Estimates, from a fitted model

# ML-estimated shear modulus [GPa]; ML-estimated enthalpy of formation [eV per atom]
Ca3Cd2Hf2 is 24.5, -0.16
potassium calcium fluoride (KCaF3) is 28.1, -3.7
Fe0.94Ni0.06 is 72, 0.01
Lu2Cd2H4S7 is 20.2, -1.0
H2N is 6.8, -0.13
SbF5 is 14.5, -2.3
InRu is 73, -0.06
Pr2Mo3O12 is 28.0, -2.6
EuAl10Ge2C6 is 90, -0.31
Ba0.92Ni4Sb3.7Sn8.3 is 39.9, -0.33
YCo6 is 55, -0.14
Gd3S2 (R32, no. 155) is 36.2, -1.8
Nd2SrEu2O7 is 60, -3.5
Zn2Cd is 31.5, -0.01
Mg4N4Cl3 is 26.1, -1.2
LaAl0.3Ni4.7 is 59, -0.29